Estimates for ideal, clean interfaces

[ML-predicted r2SCAN+rVV10] cubic CoAl(100) grown on cubic CaSe(100) (remark: this method failed a lab check: work of separation): work of separation = 2.09 J/m2
[ML-predicted r2SCAN+rVV10] cubic V(100) grown on cubic ScPd3(111): work of separation = 3.6 J/m2
[ML-predicted r2SCAN+rVV10] P-3m1 Ti2O(10-10) on R-3c InF3(11-20) (remark: this method failed a lab check: work of separation): work of separation = 4.07 J/m2
[ML-predicted r2SCAN+rVV10] orthorhombic BeSiN2(100) grown on monoclinic ZrO2(110): work of separation = 2.13 J/m2
[ML-predicted r2SCAN+rVV10] orthorhombic HfGe2(021) grown on cubic HoTl(110): work of separation = 2.01 J/m2
[ML-predicted r2SCAN+rVV10] orthorhombic MoP2(010) grown on trigonal CdAs2O6(10-10) (remark: this method failed a lab check: work of separation): work of separation = 2.03 J/m2
[ML-predicted r2SCAN+rVV10] Sc(0001) on YTaO4(010) (M′-fergusonite structure) (remark: this method failed a lab check: a work of adhesion's change between two substrates): work of separation = 1.7 J/m2
[ML-predicted r2SCAN+rVV10] cubic GaSb(110) grown on rhombohedral KLaO2(10-14): work of separation = 0.37 J/m2
[ML-predicted r2SCAN+rVV10] Fd-3m C(111) on Cmcm InI(010): work of separation = 1.15 J/m2
[ML-predicted r2SCAN+rVV10] cubic ErMg(100) grown on cubic Li2S(110) (remark: this method failed a lab check: work of separation): work of separation = 0.97 J/m2
[ML-predicted r2SCAN+rVV10] cubic Pt(100) grown on tetragonal MoO2(100): work of separation = 1.88 J/m2
[ML-predicted r2SCAN+rVV10] cubic PtAl(110) grown on rhombohedral NiS(02-21): work of separation = 1.9 J/m2
[ML-predicted r2SCAN+rVV10] cubic Cu(100) grown on cubic KCl(110) (remark: this method failed a lab check: work of separation): work of separation = 0.46 J/m2
[ML-predicted r2SCAN+rVV10] rhombohedral SbI3(10-11) grown on cubic BN(100): work of separation = 0.51 J/m2
[ML-predicted r2SCAN+rVV10] I-42d AgInS2(110) on F-43m LiZnP(110): work of separation = 1.37 J/m2
[ML-predicted r2SCAN+rVV10] cubic ThTe(111) grown on hexagonal Tc(0001): work of separation = 3.1 J/m2
[ML-predicted r2SCAN+rVV10] cubic Na2O(111) grown on tetragonal TlInSe2(110): work of separation = 0.45 J/m2
[ML-predicted r2SCAN+rVV10] P63/mmc Tc(10-10) on I4/mmm TiGa3(101): work of separation = 3.9 J/m2
[ML-predicted r2SCAN+rVV10] cubic MgAl2O4(111) grown on orthorhombic InVO4(010): work of separation = 1.36 J/m2
[ML-predicted r2SCAN+rVV10] monoclinic Ta2Te3(20-1) grown on cubic Cr3Si(100): work of separation = 1.36 J/m2
[ML-predicted r2SCAN+rVV10] Mo(110) bonded to MoSi2(110) (remark: this method has passed no lab check, and failed one on pairs that react): work of separation = 4.73 J/m2
[ML-predicted r2SCAN+rVV10] rhombohedral Y2C(10-14) grown on trigonal SrMg2N2(10-11) (remark: this method failed a lab check: work of separation): work of separation = 1.63 J/m2
[ML-predicted r2SCAN+rVV10] hexagonal Lu(0001) grown on monoclinic Nb2Se(001): work of separation = 2.31 J/m2
[ML-predicted r2SCAN+rVV10] tetragonal RuO2(110) grown on cubic Lu2Ti2O7(100) (remark: this method failed a lab check: work of separation): work of separation = 1.22 J/m2